Output of a DFT surrogate for possibly hypothetical materials (not simulated directly)

When spinel SnInCuS$_{4}$(110) surface in Imma, no. 74 is calculated with ML-r2SCAN, the γ$_{surf}$ is 0.5 J m⁻².
When Mo$_{3}$ReFe$_{4}$(110) surface in Fm$\bar{3}$m, no. 225 is calculated with ML-r2SCAN, the γ$_{surf}$ is 2.8 J m⁻².